Approximate values from a learned model (not first-principles results):

At the ML-r2SCAN+rVV10 level, Mn2SnAs6Se12 (space group C2/c) shows a minimum lattice thermal conductivity of 0.46 W/(m K).

At the ML-r2SCAN+rVV10 shifted to the HSE06 gap level, orthorhombic GeTeF2 (space group Pnna) shows an efficiency of an ideal solar cell 0.5 μm thick by direct absorption of 12 %.

At the ML-r2SCAN shifted to the HSE06 gap level, orthorhombic K2F3 (space group Imma) shows a birefringence at long wavelengths of 0.25.

At the ML-DFT (r2SCAN) level, Bi3CaAu4 (space group Im-3m) shows a Poisson ratio of 0.42.